# Approximate values from a learned model for possibly hypothetical materials (not calculations)

crystal; method; mass density ρm [g cm⁻³]
amorphous Si74La13Sr13 oxynitride with 7% N; an ML model of a learned potential; 3.19